# Approximate values from a learned model for real and hypothetical materials (not calculations)

ML-DFT-r2SCAN run on tetragonal Sc4AgZn5 (space group P4/mmm) finished: hydrostatic bulk modulus = 86 GPa
ML-r2SCAN+U run on monoclinic CrH2As3O10 (space group P2_1/c) finished: hydrostatic bulk modulus = 35 GPa
ML-DFT-r2SCAN run on triclinic SrTa3Ti21Tl5Rh (space group P1) finished: hydrostatic bulk modulus = 106 GPa
ML-DFT-r2SCAN run on cubic MnIrSb (space group F-43m) finished: hydrostatic bulk modulus = 137 GPa
ML-DFT-r2SCAN run on monoclinic Hf4V2B3Pt3Rh15 (space group P2_1/m) finished: hydrostatic bulk modulus = 247 GPa
ML-DFT-r2SCAN run on Bi3W2SbO12 (space group P1) finished: hydrostatic bulk modulus = 49 GPa
ML-DFT-r2SCAN run on NbVIr9RuRh3 (space group Pmmm) finished: hydrostatic bulk modulus = 329 GPa
ML-DFT-r2SCAN run on monoclinic SrPdNpS3 (space group P2_1/m) finished: hydrostatic bulk modulus = 52 GPa
ML-DFT-r2SCAN run on TaZr2Nb (space group Cmcm) finished: hydrostatic bulk modulus = 128 GPa
ML-DFT-r2SCAN run on cubic MgNbAu2 (space group Fm-3m) finished: hydrostatic bulk modulus = 140 GPa
ML-DFT-r2SCAN run on orthorhombic Sr7Nb3O15 (space group Pmc2_1) finished: hydrostatic bulk modulus = 101 GPa
ML-DFT-r2SCAN run on tetragonal Th4Ta3Ga12Co15Hg2 (space group P4/mmm) finished: hydrostatic bulk modulus = 127 GPa